# Machine-learning estimates for materials that may not exist (not calculations)

When Al2Fe5Mo6O20 [P4_2/nmc] is calculated with ML-DFT (r2SCAN), the resistivity ρ at 300 K is 116 micro-ohm cm.
We ran ML-DFT (r2SCAN) on LaMo [P-3m1] and found that its plasma frequency ωp is 3.67 eV.
We ran ML-r2SCAN+rVV10 on Ni(111) on TiSi2(111) (C49 structure) (remark: this method failed a lab check) and found that its work of interfacial separation per unit area is 3.94 J/m2.
We ran ML-DFT (r2SCAN) on a (310) slab of O4TmV [I4_1/amd] and found that its E_surf is 0.85 J/m2.
We ran ML-r2SCAN+rVV10 on C6H26Ge2Mn3N8In6 [P-1] and found that its modulus of rigidity is 9.6 GPa.
When amorphous Sc-Mg-O (cation ratio Sc:Mg = 87:13) is calculated with ML-r2SCAN with HSE06's shift (remark: a learned potential made the glass; this method failed a lab check), the predicted Tauc band gap is 5.40 eV.
When Be2O16Ti7 [Fm-3m] is calculated with ML-DFT (r2SCAN), the predicted VBM–CBM gap is 2.48 eV.
When a WC/BeTe (001) stack is calculated with ML-r2SCAN with HSE06 band edges (remark: this method failed a lab check), the Schottky barrier height for electrons is 1.91 eV.
We ran ML-hybrid DFT (HSE06) on Ca8O11Sr3 [R-3m] and found that its predicted VBM–CBM gap is 5.13 eV.
When a (121) slab of Au2Cd3 [P4/m] is calculated with ML-RPBE, the adsorption energy of atomic hydrogen at the GGA-RPBE level is 0.38 eV.
We ran ML-HSE06 + spin-orbit coupling on the Si–In0.5Al0.25Ga0.25P heterointerface, pseudomorphic on GaAs(110) (remark: this method failed a lab check) and found that its conduction-band edge of In0.5Al0.25Ga0.25P above that of Si is 0.63 eV.
When Ni(111) on Al-ended Nb2AlC(0001) (211 MAX structure) is calculated with ML-r2SCAN+rVV10 (remark: this method failed a lab check), the work of interfacial separation per unit area is 4.43 J/m2.
When a PdCu/N-terminated diamond (110) stack is calculated with ML-DFT (r2SCAN), the interfacial energy σ is 5.07 J/m2.
When Sc3CSb [Cmcm] is calculated with ML-DFT (r2SCAN), the B0 is 96 GPa.
When Ge2IrTa2 [C2/m] is calculated with ML-DFT (r2SCAN), the plasma frequency ωp is 2.65 eV.
We ran ML-r2SCAN+rVV10 with HSE06 band edges on Fm-3m GeTe(100) on P21/c LaTaO4(001) and found that its valence-band edge of GeTe above that of LaTaO4 is 3.84 eV.
We ran ML-r2SCANh on Na2PbIn2O6 [C2/m] and found that its predicted VBM–CBM gap is 2.94 eV.
We ran ML-r2SCAN+U on KV6O11 [P21] and found that its me* is 6.3 m_e.
When amorphous SiTiCaON (17.9 at.% Si, 10.7 at.% Ti, 9.5 at.% Ca, 51.9 at.% O and 9.9 at.% N) is calculated with ML-r2SCAN+rVV10 (remark: a learned potential made the glass), the formation energy E_f is -2.88 eV per atom.
When the (010) surface of YAl2Ga [Cmcm] is calculated with ML-r2SCAN+rVV10, the vacuum work function is 3.87 eV.
We ran ML-DFT (r2SCAN) on Sr/Sn site exchange in O4SnSr2 [Pbam] (charge: 0) and found that its total energy change on exchanging the positions of two nearby atoms is 2.43 eV.
We ran ML-r2SCAN+rVV10 on Ag3BaSe7Y3 [P2_1] and found that its effective mass (holes) is 0.62 m_e.
We ran ML-DFT (r2SCAN) on a (210) slab of BeO3Pb [Pnma] (from the bulk band edges) and found that its ionization potential is 7.17 eV.
We ran ML-DFT (r2SCAN) on a (001) slab of Cl2Cs4FH [P2/m] (from the bulk band edges) and found that its ionization potential is 3.92 eV.